Estimates for ideal, clean interfaces

According to ML-r²SCAN+rVV10, Fm-3m NbN(100) on Pm-3m AuZn(100) has an interfacial work of separation of 2.17 J/m2.
At the ML-r²SCAN+rVV10 level, trigonal MgCl₂(0001) grown on tetragonal AuI(001) shows an interfacial work of separation of 0.17 J/m2.